# Machine-learning estimates for materials that may not exist (not calculations)

formula, symmetry, method, elastic constant (C12) [GPa]
Ir4AgGa5, "P4/mmm, tetragonal", ML-r2SCAN, 134
Li2Se2O5, "P2_1/m, monoclinic", ML-r2SCAN, 20
Sr2MnGa3, "P6_3/mmc, hexagonal", ML-r2SCAN, 23
Sc5Rh4Ge10, "P4/mmm, tetragonal", ML-r2SCAN, 83
C4H12BrN, "P4/nmm, tetragonal", ML-r2SCAN+rVV10, 11
YAu2Sn, "Cmcm, orthorhombic", ML-r2SCAN, 73
PbPdSi(P2O7)2, P21/m, ML-r2SCAN, 33
Sb6AgAl2, "P-62m, hexagonal", ML-r2SCAN, 44
SrNiPt, "P6_3/mmc, hexagonal", ML-r2SCAN, 86
CdZn3Se4, "Pmn2_1, orthorhombic", ML-r2SCAN+rVV10 and r2SCAN, 48
ScNi12Ge6, R-3m, ML-r2SCAN, 145
Ti3Fe3Au2, "P1, triclinic", ML-r2SCAN, 109
Zr12Ti21N11, "P-3m1, trigonal", ML-r2SCAN, 95
BiLaF6, "R-3, rhombohedral", ML-r2SCAN, -1
BaCu6Sb2, P4/mmm, ML-r2SCAN, 19
CrZr(AsO3)2, "P-1, triclinic", ML-r2SCAN+U, 36
Zn2GaAg2PdAu4, "Amm2, orthorhombic", ML-r2SCAN, 113
Ba8Al10O5(BiO3)12, "P-1, triclinic", ML-r2SCAN, 31
SmZnSb2, "P4/nmm, tetragonal", ML-r2SCAN, 54
Cu25Os4Pt6Rh5, "I4mm, tetragonal", ML-r2SCAN, 147
Ti2MoHg, "Fm-3m, cubic", ML-r2SCAN, 125
La12Co6Pd, "Im-3, cubic", ML-r2SCAN, 29
Ir4CuAg8, Pmm2, ML-r2SCAN, 110
ZrTi30In7N3O21, "Amm2, orthorhombic", ML-r2SCAN, 95